Estimates for ideal, clean interfaces

Fm-3m Cu(111) on R-3m Sr3P2O8(01-12) was studied in surrogate r²SCAN+rVV10 (remark: this method failed a lab check: work of separation), where its work of separation per unit area equals 0.7 J/m2.
Mo₃Ge(110)/TbAs(100) was studied in surrogate r²SCAN+rVV10, where its work of separation per unit area equals 2.8 J/m2.
Within surrogate r²SCAN+rVV10, ZrSi(010)/Nb(110) is found to have a work of separation per unit area of 4.4 J/m2.
Within surrogate r²SCAN+rVV10, TiC(100)/RuAs₂(101) (remark: this method failed a lab check: work of separation) is found to have a work of separation per unit area of 2.7 J/m2.
Within surrogate r²SCAN+rVV10, Fe(110)/Ni₃Si(110) is found to have a work of separation per unit area of 4.6 J/m2.
Au(110)/Nb₅Ge₃(110) was studied in surrogate r²SCAN+rVV10, where its work of separation per unit area equals 3.4 J/m2.
Within surrogate r²SCAN+rVV10, the Be(0001)/FeB-structured TiSi(110) interface (remark: this method has passed no lab check, and failed one on pairs that react) is found to have an interface separation energy of 2.5 J/m2.
Ta₃AlC₂(0001)/Mo(110) was studied in surrogate r²SCAN+rVV10, where its work of separation per unit area equals 5.5 J/m2.
Within surrogate r²SCAN+rVV10, TiSi₂(001) (Fddd)/AuSn(101̄1) is found to have a work of separation per unit area of 2.1 J/m2.
FePd(001)/BaH₂(100) was studied in surrogate r²SCAN+rVV10 (remark: this method failed a lab check: work of separation), where its work of separation per unit area equals 2.1 J/m2.
WSe₂(0001)/InGaP₂(100) [zincblende (110)] was studied in surrogate r²SCAN+rVV10, where its work of separation per unit area equals 0.3 J/m2.
PdAs₂(111)/NiAl(111) was studied in surrogate r²SCAN+rVV10, where its work of separation per unit area equals 3.2 J/m2.